- LaScO3 [Fddd], O diffusion via vacancies, ion charge: -2, path: the easiest: ML-r2SCAN on a learned potential's paths migration energy barrier 0.49 eV
- amorphous InSiTe (atomic ratio In:Si:Te = 23:16:61): ML-r2SCAN with HSE06's shift (remark: a learned potential made the glass; this method failed a lab check) predicted optical band gap (Tauc) 1.02 eV
- Zn2Ni13As3Ir6 [P-4m2]: ML-r2SCAN plasma energy ħω_p 2.97 eV
- Sr2SnS3F2 [Pnma]: ML-r2SCAN (remark: without LO-TO splitting) maximum zone-center phonon frequency (no LO-TO splitting) 417 cm-1
- VNi2Ga/InAlAs2(110) Schottky junction: ML-r2SCAN areal energy density of the interface 0.75 J/m2
- amorphous Si–Ti–Mg–O–N (29.1 at.% Si, 3.5 at.% Ti, 2.8 at.% Mg, 57.4 at.% O and 7.1 at.% N): ML-r2SCAN (remark: a learned potential made the glass) E_form -2.69 eV atom⁻¹
- VBr2·2H2O [C2/m]: ML-r2SCAN+U predicted energy band gap 3.02 eV
- Mg2ZrAlB8 [P2/m]: ML-PBEsol electrical resistivity at 300 K 10.2 micro-ohm cm
- Na4LiPtAs2 [C2/m], neutral vacant Pt site, Pt-rich: ML-r2SCAN+rVV10 defect formation enthalpy ΔH_f 1.43 eV
- LaFe2Ga20 [Fd-3m], neutral Ga vacancy, Ga-rich: ML-r2SCAN defect formation enthalpy ΔH_f 0.07 eV
- amorphous Ge27As12In61: ML-r2SCAN+rVV10 (remark: a learned potential made the glass) E_form 0.04 eV atom⁻¹
- Mg4P2O9 [P-3c1]: ML-r2SCAN+U bulk modulus B 161 GPa
- ZnBeS2 (1 1 1) surface [P-4m2], from the bulk band edges: ML-r2SCAN+rVV10 ionization potential (IP) 6.40 eV
- Ga0.0625In0.9375P/Al0.6875In0.3125As heterojunction, (001) orientation, at the in-plane lattice constant of InP: ML-HSE06 + spin-orbit coupling (remark: this method failed a lab check) valence band offset of the first layer with respect to the second layer -0.14 eV
- CsRbIn2Te4 [P4/nbm]: ML-r2SCAN+rVV10 predicted energy band gap 1.38 eV
- Ta4GeC2P [P-6m2]: ML-r2SCAN bulk modulus B 237 GPa
- K14Ga7Te3As16 [Pcca]: ML-r2SCAN+rVV10 m_h 2.07 mₑ
- Na2HgO2 [I4/mmm], C replacing O: ML-r2SCAN with HSE06 band edges (remark: further charges may be stable) (+/0) defect level above the top of the valence band 1.46 eV
- YSbTe (2 1 2) surface [P4/nmm]: an ML model of the study of adsorption in HSE06+D4 (starting from r2SCAN's structures) fluorine adsorption energy E_ads at the HSE06-D4 level -1.56 eV
- CaPr2MgInSiAs5 [P3m1], vanadium replacing Si: ML-r2SCAN with HSE06 band edges (remark: further charges may be stable; 4f levels left out) (+/0) defect level above the top of the valence band 0.05 eV
- MnGa2 [P63/mmc]: ML-r2SCAN predicted energy band gap 0.00 eV
- In8Ni3Bi2Te [P21/c]: ML-r2SCAN (remark: without LO-TO splitting) maximum zone-center phonon frequency (no LO-TO splitting) 218 cm-1
- AuGa/Al2O3 stack: ML-r2SCAN (remark: a learned potential made the glass) unrelaxed W_sep 0.84 J/m2
- Zr6TeS17 (0 0 1) surface [Pm]: an ML model of the study of adsorption in HSE06 (starting from r2SCAN+rVV10's structures) HSE06 adsorption energy of CO -0.09 eV
- Th2BiTe [P4/mmm]: ML-r2SCAN+rVV10 plasma energy ħω_p 4.66 eV
- amorphous Al20.9B16.2Si2.4O60.5: ML-r2SCAN with HSE06's shift (remark: a learned potential made the glass; this method failed a lab check) predicted optical band gap (Tauc) 6.60 eV
- amorphous SeS (atomic ratio Se:S = 23:77): an ML model of a learned potential mass density ρ_m 2.49 g/cc
- amorphous Al–La–B–O–N (29.3 at.% Al, 6.8 at.% La, 6.4 at.% B, 44.8 at.% O and 12.6 at.% N): ML-r2SCAN with HSE06's shift (remark: a learned potential made the glass; this method failed a lab check) predicted optical band gap (Tauc) 5.07 eV
- CaFeOTe [C2/c], calculated at 300 K: ML-r2SCAN isotopically pure lattice thermal conductivity 3.24 W/(m K)
- amorphous InSiAs (atomic ratio In:Si:As = 84:9:7): ML-r2SCAN+rVV10 (remark: a learned potential made the glass) material density 6.31 g/cc
- Mg(0001) on SnO2-ended BaSnO3(001) (cubic perovskite structure): ML-r2SCAN+rVV10 with HSE06 band edges n-SBH -0.74 eV
- Cs4Li2AsPO8 [C2/m]: ML-r2SCAN electronic part of the relative permittivity at the r²SCAN level 2.73